Properties predicted by machine learning for materials that may not exist.

Crystal; Space group; Method; Effective mass of holes [m_0]
Cs4UO5; P-1; ML-r2SCAN meta-GGA; 5.7